Neural-network predictions (not calculations)

We ran ML-r²SCAN on the (010) surface of MgIn2SiN4 in Pmn21 and found that its adsorption energy of H2O by r2SCAN is -1.1 eV.
We ran ML-r²SCAN+rVV10 on amorphous La43Si42Ba15 oxide (remark: a learned potential made the glass) and found that its formation energy is -3.4 eV/atom.
When In16CdGe7Te32 in I-4, tetragonal is calculated with ML-r²SCAN, the energy of formation is -0.3 eV per atom.
We ran ML-r²SCAN+rVV10 on a-Al27.5Bi5Ta3.4Si2.3O61.8 (remark: a learned potential made the glass) and found that its density is 4.7 g/cm³.
We ran ML-r²SCAN with HSE06 band edges on Nb3Ga on a 3C-SiC(100) substrate (remark: this method failed a lab check) and found that its electron barrier is 0.4 eV.
We ran ML-r²SCAN+rVV10 with HSE06 band edges on 1L InSe in contact with Ti(0001) (remark: this method failed a lab check) and found that its electron barrier is 1.0 eV.
We ran ML-r²SCAN with HSE06 band edges on Ru on the Cd site (Ru_{Cd}) in SnCdF6 in R-3, rhombohedral (optimal growth conditions for forming the defect) (remark: further charges may be stable) and found that its formation energy with Fermi level in mid gap is -0.4 eV.
We ran ML-PBEsol + SOC on Au5Ga3Zn2MgSr in F-43m, cubic and found that its resistivity at 300 K is 30 μΩ cm.